the Nb(110)–MgF₂(101) interface was studied in ML-r2SCAN+rVV10 with HSE06 band edges, where its n-type Schottky barrier height equals 2.70 eV.
Within ML-r2SCAN+rVV10, NaCaMg₃As₃ in P4/nmm is found to have an estimated electronic band gap of 1.48 eV.